Surrogate-model predictions

| crystal | symmetry | case | method | remark | result |
|---|---|---|---|---|---|
| diamond cubic Si | - | extra Fe atom between lattice sites adjacent to Bi at a site normally held by Si | estimated HSE06 | shallow levels aren't counted | ε(+2/+1) referenced to the valence band edge 0.33 eV |
| α-quartz GeO2 | P3121 | complex of substitutional manganese on the germanium sublattice and a lithium interstitial | ML-HSE06 | shallow levels aren't counted | transition level above valence band (+2/+1) 1.33 eV |
| 4H-SiC | P63mc | Co on the C site next to a N interstitial | estimated HSE06 | shallow levels aren't counted | ε(-1/-2) referenced to the valence band edge 2.77 eV |
| cubic BN | - | nearest-neighbour pair of an extra Fe atom between lattice sites and a single Cd atom replacing B | ML-HSE06 | shallow levels aren't counted | location of ε(0/-1) above the valence band edge 4.93 eV |
| monoclinic HfO2 | - | Ca_Hf substitutional defect in the first coordination shell of one Co atom in an interstitial position | estimated HSE06 | - | binding energy (positive if they attract) (between neutral defects) 5.88 eV |
| cubic Sc2O3 | Ia-3 | S on O's site next to interstitial Cu | estimated HSE06 | shallow levels aren't counted | transition level below conduction band (+6/+4) 4.86 eV |
| anatase TiO2 | I41/amd | nearest-neighbor pair of a Mn_i interstitial and tin on the titanium site | ML-estimated HSE06 | shallow levels aren't counted | distance of the +4/+3 level below the conduction band 1.96 eV |
| zircon-type HfSiO4 | - | Ba substituting for Si next to one Al atom in place of a host Hf atom | ML-predicted HSE06 | shallow levels aren't counted | -2/-3 level relative to the VBM 3.46 eV |
| wurtzite ZnO | - | Ag on Zn's site next to Cu on Zn's site | surrogate HSE06 | - | binding energy for E_F pinned at mid-gap 0.19 eV |
| SiGe, ordered as zinc blende (the real alloy is random) | - | Sn_Ge-Zn_Ge pair | surrogate HSE06 | - | charge-neutral pair binding energy 0.14 eV |
| α-Al2O3 | - | cadmium replacing an aluminum atom paired with chlorine replacing an oxygen atom | surrogate HSE06 | - | binding energy associated with Cd_Al(0) + Cl_O(+1) → Cd_Al–Cl_O(+1) 0.63 eV |
| α-quartz SiO2 | - | Fe_i interstitial next to an extra, interstitial potassium atom | estimated HSE06 | - | binding energy with pair and constituents neutral 1.26 eV |